Machine-learning estimates, not calculations

## monoclinic HfO2, nearest-neighbor pair of a Be interstitial and Nb replacing a Hf atom
estimated HSE06 results
remark: shallow levels aren't counted
+3/+2 level relative to the VBM: 3.25 eV

## Y2O3, +3 state of Pd(i), bixbyite
surrogate r2SCAN results
migration barrier: 1.75 eV